Estimates, from a fitted model

Columns: ML-estimated bandgap [electronvolts]; ML-estimated bulk modulus [GPa]; ML-estimated modulus of rigidity [GPa]
PPb3O5F 3.90 50.0 21.4
monoclinic Tl2Ag4S3 (C2/m) 1.17 37.3 11.3
BiAu2S4Cl 1.26 36.6 13.1
MnH6C4S6 3.04 14.3 7.6
NaCd0.23Sn1.77O4 3.63 132 54
GaSb0.1N0.9 1.86 169 95
LuAs0.3P2.7O9 7.04 59 36.9
NaGaSe3 2.21 23.0 10.9
Na5O2F 4.30 47.0 29.1
KNaGa2O4 4.59 73 34.4
tetragonal MnAsAlSe4 (I-4) 1.90 27.8 15.1
orthorhombic BeSb (Pbca) 0.71 70 53
CsKCr2O7 2.31 19.4 9.3
KY0.75Tm0.25GeS4 3.01 29.0 15.4
Y0.8Ho0.2O0.7H1.6 2.97 86 57
YLu4Ge2BrO11 5.13 140 59